Estimates for ideal, clean interfaces

ML-estimated r2SCAN+rVV10 gives Y(0001) on La2O3(0001) (A-type sesquioxide structure) (remark: this method failed a lab check: a work of adhesion's change between two substrates) a work of separation of 1.55 J/m².
ML-estimated r2SCAN+rVV10 gives the Pmmn Ag₃Sn(001)/Cmcm ZrGe₂(010) interface a work of separation of 1.82 J/m².
ML-estimated r2SCAN+rVV10 gives P6/mmm SrPd5(10-10) on Pm-3m TiRe(110) a work of separation of 4.59 J/m².
ML-estimated r2SCAN+rVV10 gives the P4₃2₁2 Y₂Ge₂O₇(001)/R3̄m KLaTe₂(101̄4) interface a work of separation of 0.92 J/m².
ML-estimated r2SCAN+rVV10 predicts that Pnma Sr3SiO(100) on Pm-3m KZnF3(110) has a work of separation of 0.82 J/m².
ML-estimated r2SCAN+rVV10 predicts that the Pm3̄m SrHg(110)/Pbca ZnSb(100) interface (remark: this method failed a lab check: work of separation) has a work of separation of 1.04 J/m².
ML-estimated r2SCAN+rVV10 predicts that the Im3̄m Cr(100)/P6₃/mmc Ti₂GaC(0001) interface has a work of separation of 3.2 J/m².
ML-estimated r2SCAN+rVV10 gives the Im3̄m Ta(110)/Pbam Ru₅Si₃(110) interface a work of separation of 5.13 J/m².
ML-estimated r2SCAN+rVV10 gives the Pm3̄m Ni₃Si(100)/P4/nmm BaHI(001) interface (remark: this method failed a lab check: work of separation) a work of separation of 0.92 J/m².
ML-estimated r2SCAN+rVV10 gives the R3̄m Bi₂Te₃(0001)/P4₂/mnm TiO₂(100) interface a work of separation of 0.21 J/m².
ML-estimated r2SCAN+rVV10 predicts that the Fm3̄m Xe(100)/Pm3̄m SrTiO₃(100) interface has a work of separation of 0.26 J/m².
ML-estimated r2SCAN+rVV10 predicts that the Fm3̄m LaTe(100)/P4/nmm Ta₂Se(001) interface has a work of separation of 0.99 J/m².
ML-estimated r2SCAN+rVV10 gives the P6₃/mmc ZrNi₃(0001)/R3̄m Ba₃Nb₂O₈(0001) interface (remark: this method failed a lab check: work of separation) a work of separation of 0.93 J/m².
ML-estimated r2SCAN+rVV10 gives the P6₃/mmc Ru(0001)/Fm3̄m La(111) interface a work of separation of 3.77 J/m².
ML-estimated r2SCAN+rVV10 predicts that Fd-3m Bi2Ru2O7(110) on C2/m Hf2Te(100) has a work of separation of 3.51 J/m².
ML-estimated r2SCAN+rVV10 gives the I4₁/amd ThCl₄(100)/R3̄m Bi₂Te₃(0001) interface a work of separation of 0.16 J/m².
ML-estimated r2SCAN+rVV10 predicts that the P3̄1m Ta₂N(0001)/Fd3̄m PrPt₂(111) interface has a work of separation of 3.96 J/m².
ML-estimated r2SCAN+rVV10 predicts that Nb(110) in contact with CoSi₂(110) (fluorite structure) (remark: this method has passed no lab check, and failed one on pairs that react) has a work of separation of 4.21 J/m².
ML-estimated r2SCAN+rVV10 predicts that the P6₃/mmc Pt₂Si₃(0001)/Fm3̄m RbBr(100) interface (remark: this method failed a lab check: work of separation) has a work of separation of 0.5 J/m².
ML-estimated r2SCAN+rVV10 gives the I4/mcm Ni₂B(110)/Pm3̄m BaSnO₃(110) interface (remark: this method failed a lab check: work of separation) a work of separation of 2.31 J/m².
ML-estimated r2SCAN+rVV10 predicts that the Cmcm ScGe(010)/Cmcm Al₂TiO₅(010) interface (remark: this method failed a lab check: work of separation) has a work of separation of 1.35 J/m².
ML-estimated r2SCAN+rVV10 gives C2/m Nb6C5(021) on Pm-3m AuZn(100) a work of separation of 2.66 J/m².
ML-estimated r2SCAN+rVV10 gives the P6₃/mmc Zr₂InN(0001)/I4/mcm Nb₅Si₃(110) interface a work of separation of 3.82 J/m².
ML-estimated r2SCAN+rVV10 gives the Pbam Ca₂SnO₄(101)/R3̄ Y₆WO₁₂(011̄2) interface a work of separation of 1.71 J/m².
ML-estimated r2SCAN+rVV10 predicts that W(110) in contact with MgTiO₃(0001) (ilmenite structure) (remark: this method failed a lab check: a work of adhesion's change between two substrates) has a work of separation of 1.37 J/m².
ML-estimated r2SCAN+rVV10 predicts that Pm-3n W(100) on Pnma SrCO3(101) (remark: this method failed a lab check: work of separation) has a work of separation of 1.26 J/m².
ML-estimated r2SCAN+rVV10 predicts that Fm-3m Yb(110) on P63/mcm Ti5Si3(10-11) has a work of separation of 2.05 J/m².
ML-estimated r2SCAN+rVV10 gives the Fm3̄m PtIn₂(111)/Pm3̄m HfIr₃(110) interface a work of separation of 3.43 J/m².
ML-estimated r2SCAN+rVV10 predicts that the Cmc2₁ Si₂N₂O(110)/Fd3̄m ZnCr₂O₄(110) interface has a work of separation of 2.06 J/m².
ML-estimated r2SCAN+rVV10 gives Ga(010) in contact with HfGeO₄(001) (scheelite structure) (remark: this method failed a lab check: a work of adhesion's change between two substrates) a work of separation of 0.71 J/m².
ML-estimated r2SCAN+rVV10 gives I4/mmm TiH2(101) on Im-3m Nb(111) a work of separation of 2.82 J/m².
ML-estimated r2SCAN+rVV10 predicts that Re(0001) on MoN(10−11) (δ-MoN structure) (remark: this method has passed no lab check, and failed one on pairs that react) has a work of separation of 4.7 J/m².